- melt-quenched amorphous (SnO$_2$)$_{0.475}$(ZnO)$_{0.221}$(Ga$_2$O$_3$)$_{0.105}$(MgO)$_{0.199}$: ML-r²SCAN+rVV10 (remark: a learned potential made the glass) Young's modulus 123 GPa